Machine-learning estimates, not calculations

monoclinic HfO2, La on Hf's site next to P on Hf's site; estimated HSE06 (remark: shallow levels aren't counted); transition level for 0/-2 relative to the VBM: 4.34 eV
zinc-blende InP, F interstitial as a nearest neighbour of one La atom in place of a host In atom; ML-estimated HSE06 (remark: shallow levels aren't counted); position of the +1/-1 level above the VBM: 0.3 eV
α-quartz SiO2, Hf_Si-Sc_Si complex; estimated HSE06 (remark: shallow levels aren't counted); transition level above valence band (0/-1): 1.92 eV
HfZrO4 in Pc, Al_Hf-As_O complex, an ordered alloy; surrogate HSE06 (remark: shallow levels aren't counted); +4/+2 thermodynamic level (from VBM): 2.18 eV
monoclinic ZrO2, nearest-neighbor pair of silicon on the zirconium site and substitutional rhenium on the zirconium sublattice; ML-predicted HSE06 (remark: shallow levels aren't counted); energy of the +1/0 transition above the valence band top: 3.84 eV
diamond cubic Si in Fd-3m, Co_i defect paired with Na at an interstitial site at nearest-neighbour distance; ML-predicted HSE06 (remark: shallow levels aren't counted); energy of the +2/+1 transition above the valence band top: 0.71 eV
wurtzite GaN, Be interstitial next to a Li_i interstitial; ML-predicted HSE06 (remark: shallow levels aren't counted); position of the +3/+1 level above the VBM: 2.88 eV
zinc-blende GaP in F-43m, one Na atom in an interstitial position next to the Cl_P substitutional defect; estimated HSE06 (remark: shallow levels aren't counted); transition level above valence band (+3/+2): 0.96 eV
wurtzite AlN, Ba in place of one Al atom paired with Si replacing an Al atom; ML-estimated HSE06 (remark: shallow levels aren't counted); transition level above valence band (+2/+1): 0.58 eV
cubic Y2O3 in Ia-3, nearest-neighbor pair of Hf on the Y site and an Ag atom occupying an Y site; ML-predicted HSE06 (remark: shallow levels aren't counted); transition level above valence band (0/-1): 1.57 eV
4H-SiC, Mg atom occupying a C site next to N in place of one Si atom; surrogate HSE06 (remark: shallow levels aren't counted); ε(0/-1) − E_V: 1.51 eV
zircon, ZrSiO4, Ta on Si's site next to W on Zr's site; estimated HSE06 (remark: shallow levels aren't counted); thermodynamic +2/+1 level above the valence band: 3.44 eV
α-Al2O3, Be on Al's site next to Sb on Al's site; surrogate HSE06 (remark: shallow levels aren't counted); ε(+3/+2) − E_V: 0.14 eV
2H-WSe2, rhenium atom occupying a tungsten site beside carbon replacing a tungsten atom; surrogate HSE06 (remark: shallow levels aren't counted); 0/-1 thermodynamic level (from VBM): 0.61 eV
β-Ga2O3, Te at a site normally held by O directly beside the Ti_Ga substitutional defect; estimated HSE06 (remark: shallow levels aren't counted); location of ε(+3/+1) above the valence band edge: 1.3 eV
tetragonal SrTiO3, nearest-neighbour configuration of one Ga atom in place of a host Sr atom and the As_O substitutional defect; ML-estimated HSE06 (remark: shallow levels aren't counted); +4/+2 level relative to the VBM: 1.74 eV
wurtzite ZnO in P63mc, Zr-on-Zn substitution adjacent to one Sb atom in place of a host Zn atom; ML-predicted HSE06 (remark: shallow levels aren't counted); transition level above valence band (+2/+1): 2.35 eV
hafnon, HfSiO4, nearest-neighbour configuration of substitutional Zr on the Hf site and C on the Si sublattice; estimated HSE06 (remark: shallow levels aren't counted); E(+2/+1) − E_VBM: 0.27 eV
zinc-blende GaAs, Ti on the Ga site beside Si on the As site; ML-predicted HSE06 (remark: shallow levels aren't counted); location of ε(0/-1) above the valence band edge: 1.15 eV
hexagonal La2O3 in P-3m1, complex of substitutional Ca on the La sublattice and a La vacancy; ML-estimated HSE06 (remark: shallow levels aren't counted); ε(-1/-2) above the valence band maximum: 1.21 eV
hexagonal BN, La on B's site next to Sr on B's site; estimated HSE06 (remark: shallow levels aren't counted); ε(0/-1) above the valence band maximum: 2.76 eV
rutile SnO2 in P42/mnm, substitutional Fe on the Sn sublattice next to a vacancy on the Sn site; estimated HSE06 (remark: shallow levels aren't counted); transition level above valence band (0/-1): 1.86 eV
tetragonal GeO2, S on O's site next to interstitial Ni; ML-HSE06 (remark: shallow levels aren't counted); +4/+2 level, VBM-referenced: 0.28 eV
rhombohedral perovskite LaAlO3, calcium on the lanthanum site paired with a Cu_i interstitial; estimated HSE06 (remark: shallow levels aren't counted); thermodynamic charge transition level (0/-2) from the valence band: 5.15 eV
β-Si3N4 in P63/m, complex of the Lu-on-Si substitution and Ba at a site normally held by Si at nearest-neighbour separation; ML-predicted HSE06 (remark: shallow levels aren't counted); (0/-1) level measured from the valence band maximum: 1.21 eV
diamond, nearest-neighbour configuration of P at a site normally held by C and one Pd atom in place of a host C atom; ML-predicted HSE06 (remark: shallow levels aren't counted); transition level above valence band (+2/+1): 0.01 eV
bromellite (BeO), first-neighbour pair formed by the Li-on-Be substitution and the F_i defect; ML-estimated HSE06 (remark: shallow levels aren't counted); transition level above valence band (-1/-2): 3.26 eV